These calculated values have been blurred a little, so none is exact

According to approximate HSE06, the first-neighbour pair formed by an interstitial H atom and Sc at a site normally held by Hf in monoclinic HfO2 (P21/c) has a binding energy (Fermi level at the conduction band's bottom) of -0.37 eV.